crystal	symmetry	case	theory	remark	result
CaYSe2F	P4/mmm	-	ML-r2SCAN and r2SCAN+rVV10	-	static dielectric constant 23
MoSe2 monolayer/VS2	-	-	ML-r2SCAN+rVV10 with HSE06 band edges	this method failed a lab check	electron barrier 1.5 eV
Sr3Si2As4	C2/c	-	ML-HSE	-	predicted band gap 1.5 eV
MgBi4Se7	C2/m	-	ML-r2SCAN+rVV10	-	bulk modulus 37 GPa
Rb2CeUSe4	Cmc21	-	ML-r2SCAN+rVV10	-	formation energy -1.8 eV/atom
KTaO3/Ba0.5Pb0.5TiO3 on K0.5Ag0.5Nb0.75Sb0.25O3(001)	-	-	an ML model of a dielectric-dependent hybrid + SOC	this method failed a lab check	electron barrier from the first layer into the second -0.2 eV
Li2Ga2Se3S	C2	-	ML-r²SCAN	-	predicted band gap 2.9 eV
LuTa2N2	P-3m1	-	ML-r²SCAN	-	plasma frequency 4.7 eV
junction between ZnO and AlxGa1−xN (x = 0.375), (0001) orientation, at the in-plane lattice constant of Al0.5625Ga0.4375N	-	-	ML-HSE06 + SOC	this method failed a lab check	electron barrier from the first layer into the second 0.9 eV
Ca (111)/LaInO3 (001) interface	-	-	ML-r2SCAN+rVV10 with HSE06 band edges	-	electron barrier 0.7 eV
amorphous Zn63Y23Hf14 oxide	-	-	ML-r²SCAN	a learned potential made the glass	static dielectric constant 16
orthorhombic AgCuS (010) contacted by cubic CoGa (110)	-	-	ML-r2SCAN+rVV10 with HSE06 band edges	this method failed a lab check	electron barrier 0.5 eV
Sc3Mg2	Cmcm	-	ML-r2SCAN+rVV10	-	formation energy 0.0 eV/atom
stannite Ag2ZnSnS4 (001)/monoclinic ScTaO4 (110) heterostructure	-	-	ML-r2SCAN+rVV10 with HSE06 band edges	-	valence offset (film less substrate) 3.0 eV
Ag3InGa2S6	Pmmn	S vacancy	ML-DD-RSH-CAM	further charges may be stable	transition level above valence band (0/-1) 1.8 eV
BaCo3Al2	Cmmm	-	ML-r²SCAN	-	bulk modulus 68 GPa
Co4SnO8	C2/m	(001) surface plane, from the bulk band edges	ML-HSE	-	ionization energy 7.0 eV
AlGdTe3	R-3	-	ML-HSE06+D3	-	predicted band gap 1.3 eV
Gd2HfO5	C2/c	-	ML-r2SCAN+U, with HSE06's ε∞	-	static dielectric constant 23
RbZnYTe3	Cmcm	-	ML-HSE	-	predicted band gap 2.1 eV
PbGeCl4	I4mm	-	ML-HSE	-	predicted band gap 3.3 eV
ZnTeO4	P21/c	-	ML-r²SCAN	-	formation energy -1.3 eV/atom
SnSe monolayer/Sc (0001)	-	-	ML-r2SCAN+rVV10 with HSE06 band edges	this method failed a lab check	electron barrier 0.7 eV
CdPdAl4	Pmma	-	ML-GGA-PBEsol	-	phonon-limited resistivity at 300 K 14 μΩ cm